Estimated by a model fitted to DFT

CrB (111) (Cmcm)/MgO (100) (Fm3̄m) stack by ML-estimated r2SCAN+rVV10 (remark: this method failed a lab check: work of separation) → ideal work of separation 0.74 J/m²
CdGeAs₂ (110) (I4̄2d)/RuSi (110) (P2₁3) stack by ML-estimated r2SCAN+rVV10 → ideal work of separation 1.9 J/m²
R-3m PtCoO2(0001) on Fm-3m Rh(110) by ML-estimated r2SCAN+rVV10 → ideal work of separation 5.31 J/m²
Nb₃B₄ (001) (Immm)/MgO (100) (Fm3̄m) stack by ML-estimated r2SCAN+rVV10 (remark: this method failed a lab check: work of separation) → ideal work of separation 0.63 J/m²
Ce(001) on TiSi2(010) (C54 structure) by ML-estimated r2SCAN+rVV10 (remark: this method has passed no lab check, and failed one on pairs that react) → ideal work of separation 2.82 J/m²
Li (110)/C54-structured TiSi₂ (001) by ML-estimated r2SCAN+rVV10 (remark: this method has passed no lab check, and failed one on pairs that react) → ideal work of separation 1.73 J/m²
PdAs₂ (100) (Pa3̄)/LiBr (100) (Fm3̄m) stack by ML-estimated r2SCAN+rVV10 (remark: this method failed a lab check: work of separation) → ideal work of separation 0.3 J/m²
Tm (101̄0) (P6₃/mmc)/Nb₆C₅ (111̄) (C2/m) stack by ML-estimated r2SCAN+rVV10 → ideal work of separation 3.76 J/m²
Pm-3m YAg(111) on P6/mmm YB2(10-11) by ML-estimated r2SCAN+rVV10 → ideal work of separation 2.23 J/m²
Nb₂AlC (101̄0) (P6₃/mmc)/TiW (100) (Fd3̄m) [bcc (100)] stack by ML-estimated r2SCAN+rVV10 → ideal work of separation 2.71 J/m²
P63/mmc NiSb(10-10) on Pm-3m PrB6(111) by ML-estimated r2SCAN+rVV10 → ideal work of separation 0.92 J/m²
Mo (110) (Im3̄m)/YGa₂ (101̄1) (P6/mmm) stack by ML-estimated r2SCAN+rVV10 → ideal work of separation 3.31 J/m²